Surrogate-model predictions

Formula & Case & Method & Binding energy, neutral complex from neutral partners [eV] \\
\hline
3C-SiC & nearest-neighbour configuration of Li at a site normally held by Si and one Mo atom in place of a host C atom & estimated HSE06 & 5.31 \\